hexagonal CdSe(0001)A/tetragonal Tb₂O₂Te(101), coincidence cell 4; ML-r²SCAN+rVV10 (remark: this method failed a lab check); work of separation 0.94 J/m²
CaMgMnF₆ [I4/mmm, No. 139]; ML-HSE06; electronic part of the relative permittivity (εel) 2.05
CoAl₂MoO₆ [P-6m2, No. 187]; ML-r²SCAN+U; shear elastic modulus 105 GPa
KGa₂₂Au₁₂ [Fm-3m, No. 225], (211)-oriented surface; ML-r2SCAN; WF 4.03 eV
Ca₉TiCrN₈ [Cmcm, No. 63]; ML-r2SCAN; formation energy from the elements -1.13 eV atom⁻¹
melt-quenched amorphous Ni₁₇Si₂₈Y₃₅Zr₂₀; ML-r2SCAN (remark: a learned potential made the glass); ρ 5.21 g/cm3
Al-terminated Ti₂AlC(0001) (211 MAX type)/Rh(111) interface; ML-r²SCAN+rVV10 (remark: this method failed a lab check); work of separation 4.95 J/m²
Rb₃Sb [P6₃/mmc, No. 194], Ba_Rb center; ML-HSE06 (remark: further charges may be stable); donor level (+/0) above Ev 0.60 eV